# Predictions of a model fitted to DFT (not calculations)

[ML-DFT (r2SCAN)] amorphous Cr0.56Zn0.1B0.34 (remark: a learned potential made the glass): ΔE_form = 0.13 eV atom⁻¹
[ML-r2SCAN with HSE06 band edges] ScSn2 deposited on AlGaN2 (0001) (remark: this method failed a lab check): n-type Schottky barrier = 1.77 eV
[ML-r2SCAN+rVV10] amorphous As0.34Sb0.24Te0.27S0.15 (remark: a learned potential made the glass): E = 22.1 GPa
[ML-r2SCAN+rVV10] bilayer CoNiS4 (remark: this method failed a lab check): interlayer separation energy = 0.791 J m-2